Crystal & Space group & System & Method & Remark & Result \\
\hline
Au3In in contact with GaN(0001) & - & - & ML-r²SCAN with HSE06 band edges & this method failed a lab check & n-SBH 0.91 eV \\
Ge0.46Sb0.18Te0.36 glass & - & - & ML-r²SCAN+rVV10 & a learned potential made the glass & modulus of elasticity in tension 34.7 GPa \\
Ni2 U1 Zr2 & No. 127 & - & ML-DFT (r2SCAN) & - & plasma energy ħω_p 2.25 eV \\
Pd1 Zn1 & No. 62 & (001)-oriented surface & ML-DFT (r2SCAN) & - & WF 4.37 eV \\
O1 Sc2 Se2 & No. 62 & - & ML-r²SCAN+D4 & without LO-TO splitting & highest phonon wavenumber at q = 0 (without LO–TO splitting) 590 cm^-1 \\
CuPd(110) coating on SiC(11−20) (4H structure) & - & - & ML-r²SCAN+rVV10 with HSE06 band edges & - & n-SBH 1.68 eV \\
YAlO3 & Pm-3m & neutral Al vacancy, Al-rich & ML-DFT (r2SCAN) & - & ΔEf 11.52 eV \\
Si0.55Ta0.3Al0.15O2.08 glass & - & - & ML-DFT (r2SCAN) & a learned potential made the glass & E_form -2.94 eV/atom \\
FeRhAl3 & R3m & - & ML-DFT (r2SCAN) & - & enthalpy of formation -0.57 eV/atom \\
L10 NbIr(110)/monoclinic SrSiO3(11-1) Schottky contact & - & - & ML-r²SCAN+rVV10 with HSE06 band edges & this method failed a lab check & n-SBH 1.65 eV \\
metallic rhodium & - & As as a dilute alloying solute & ML-DFT (r2SCAN) & - & E_sol relative to the pure solute element -0.21 eV \\
cubic NbO(110)/rhombohedral RbErS2(10-14) Schottky contact & - & - & ML-r²SCAN+rVV10 with HSE06 band edges & this method failed a lab check; 4f levels left out & n-SBH 0.45 eV \\